crystal, functional, remark, W_sep (unrelaxed) [J/m^2]
Tc3Lu on amorphous Al2O3, ML-DFT-r2SCAN, a learned potential made the glass, 2.92
Pd3Sr on amorphous HfSiO4 with 2 O/nm² between them, ML-DFT-r2SCAN, a learned potential made the glass, 1.84
Tc3Y on amorphous ZrO2, ML-DFT-r2SCAN, a learned potential made the glass, 3.63
largely disordered Be3Sr on amorphous Al2O3, ML-DFT-r2SCAN, a learned potential made the glass, 2.90
"crystalline W3MoN4 on amorphous HfSiO4, interfacial oxygen 7 nm⁻²", ML-DFT-r2SCAN, a learned potential made the glass, 2.29
Cr3Ag on amorphous HfO2, ML-DFT-r2SCAN, a learned potential made the glass, 1.24
"Re on amorphous HfO2, interfacial oxygen 2 nm⁻²", ML-DFT-r2SCAN, a learned potential made the glass, 2.52
MoSc on amorphous HfO2, ML-DFT-r2SCAN, a learned potential made the glass, 3.78
Ir3Y on amorphous HfO2, ML-DFT-r2SCAN, a learned potential made the glass, 3.04
SrCo on amorphous ZrO2, ML-DFT-r2SCAN, a learned potential made the glass, 2.63
W3Cu on amorphous ZrO2 with 7 O/nm² between them, ML-DFT-r2SCAN, a learned potential made the glass, 2.77
"crystalline Nb3WC4 on amorphous HfO2, interfacial oxygen 7 nm⁻²", ML-DFT-r2SCAN, a learned potential made the glass, 2.53
"crystalline IrZn on amorphous HfO2, interfacial oxygen 4.5 nm⁻²", ML-DFT-r2SCAN, a learned potential made the glass, 2.48
"W3Ni on amorphous HfSiO4, interfacial oxygen 4.5 nm⁻²", ML-DFT-r2SCAN, a learned potential made the glass, 1.53
PtIr on amorphous HfSiO4, ML-DFT-r2SCAN, a learned potential made the glass, 0.74
BiZr on amorphous ZrO2, ML-DFT-r2SCAN, a learned potential made the glass, 1.68